Q: What does ML-r2SCAN+rVV10 give for amorphous Ta61H39 (2.042 g/cc) (remark: a learned potential made the glass)?
A: The Young's modulus is 168 GPa.

Task: estimate the ML model of a learned potential result for amorphous Si0.64Ta0.31Y0.05O1.826N0.203.
Answer: density 4.02 g/cm³

Q: What does an ML model of a learned potential give for amorphous Si78Pr22 oxynitride with 18% N?
A: The density is 3.39 g/cm³.

Q: What does ML-r2SCAN give for AgCaF4 [I41/a, no. 88]?
A: The predicted band gap is 1.16 eV.

Task: estimate the ML-r2SCAN result for Ni2AsGe [P-6m2].
Answer: energy of formation -0.26 eV/atom

Task: estimate the ML-r2SCAN result for Y4Pd2Ga5 [P2/m].
Answer: predicted band gap 0.00 eV

Task: estimate the ML-r2SCAN result for B5Rh8Sc5Si3 [I4mm, no. 107].
Answer: predicted band gap 0.00 eV

Q: What does ML-r2SCAN+rVV10 give for amorphous B0.78Y0.22O0.782N0.479 (remark: a learned potential made the glass)?
A: The Young's modulus is 87 GPa.